Machine-learning estimates, not calculations

formula  theory  remark  ideal work of separation [J m⁻²]
TaSe3(001) on a Ti(0001) substrate  ML-r2SCAN+rVV10  -  3.05
LiTl(100) on a HfRu(100) substrate  ML-r2SCAN+rVV10  -  2.73
Cmc21 Bi2GeO5(100) on P42/nmc ZrO2(100)  ML-r2SCAN+rVV10  -  1.8
Nb2GaC(0001) on a La2O2Te(103) substrate  ML-r2SCAN+rVV10  this method failed a lab check: work of separation  1.94